Surrogate-model predictions

With estimated r2SCAN, we obtain for P migration by the interstitial mechanism in Ge (space group Fd-3m) (diamond-cubic, charge -1) a migration barrier of 0.69 eV.
With ML-estimated HSE06, we obtain for the 1NN complex of Mo substituting for C with one Ti atom in place of a host Si atom in 3C-SiC (remark: shallow levels aren't counted) a thermodynamic +1/0 level above the valence band of 1.97 eV.
With estimated HSE06, we obtain for the Mn_Ga-V_Ga pair in the -3 charge state in wurtzite GaN a diffusion barrier of 2.17 eV.
With estimated HSE06, we obtain for a carbon atom occupying a magnesium site paired with a hafnium atom occupying a magnesium site in rock-salt MgO a binding energy (attraction positive) for C_Mg(0) + Hf_Mg(+1) → C_Mg–Hf_Mg(+1) of 1.79 eV.
Calculations on vacancy-mediated B_Zr (V_Zr partner) in charge state -5 in ZrO2 (space group P42/nmc) (tetragonal) with ML-predicted r2SCAN yield a long-range migration barrier of 2.28 eV.
Calculations on interstitial Pd atoms in the 0 charge state in polar orthorhombic HfO2 with ML-r2SCAN yield a migration barrier of 1.16 eV.
With ML-HSE06, we obtain for substitutional Fe on the Hf site in the first coordination shell of Sr occupying one Hf site in HfSiO4 (space group I41/amd) a binding energy (positive if they attract) (Fe_Hf(-1) + Sr_Hf(-2) → Fe_Hf–Sr_Hf(-3)) of -0.4 eV.
With ML-HSE06, we obtain for a C atom occupying a Zn site paired with substitutional K on the Zn sublattice in wurtzite ZnO (space group P63mc) a charge-conserving binding energy for C_Zn(+2) + K_Zn(-1) → C_Zn–K_Zn(+1) of 1.67 eV.
Calculations on substitutional C on the Te site as a nearest neighbour of the Li interstitial in zinc-blende CdTe with ML-HSE06 yield a complex binding energy for total charge +1 of 0.32 eV.
With estimated HSE06, we obtain for interstitial yttrium diffusion in In2O3 (space group Ia-3) (bixbyite, charge +3) a rate-limiting migration barrier of 1.62 eV.
Calculations on the F_O-Cu_i pair in α-Al2O3 with ML-predicted HSE06 yield a binding energy (positive if they attract) (between neutral defects) of 3.06 eV.
Calculations on interstitial Fe and the Mg-on-Be substitution on neighbouring sites in wurtzite BeO with surrogate HSE06 (remark: shallow levels aren't counted) yield a +2/+1 ionization level above the VBM of 3.42 eV.